{"compound": "YBO3", "space_group": "Pna2_1", "method": "ML-r2SCAN meta-GGA", "bulk modulus K [GPa]": 136}
{"compound": "TiRhAuZn", "space_group": "P4mm", "method": "ML-DFT (PBEsol)", "shear modulus G [GPa]": 50}
{"compound": "WGe2(001) slab", "space_group": "I4/mmm", "method": "ML-r2SCAN meta-GGA", "work function [eV]": 4.58}
{"compound": "Na7Mg8CdOF23", "space_group": "P1", "method": "ML-HSE06 hybrid DFT", "high-frequency dielectric constant": 1.96}